Predictions of a model fitted to DFT for real and hypothetical materials (not first-principles results)

ScMg8BaC8 in I4/m, No. 87 was studied in ML-r2SCAN, where its v_t equals 4.33 km/s.
Au2GaV2 in Cmce, No. 64 was studied in ML-r2SCAN, where its v_t equals 1.80 km/s.
Cr3V3Zr6Na2N13 in P3m1, No. 156 was studied in ML-r2SCAN, where its v_t equals 4.48 km/s.
Within ML-r2SCAN, Zn7Sr in P4/mmm, No. 123 is found to have a v_t of 2.05 km/s.
CoZr6Ge2 in P-62m, No. 189 was studied in ML-r2SCAN, where its v_t equals 2.88 km/s.
Within ML-r2SCAN+rVV10, SnCdAg2Te3S in Cm, No. 8 is found to have a v_t of 1.48 km/s.
Within ML-r2SCAN, P3Au2Si in Cm is found to have a v_t of 2.12 km/s.
Zr11Sb5 in I422, No. 97 was studied in ML-r2SCAN, where its v_t equals 2.61 km/s.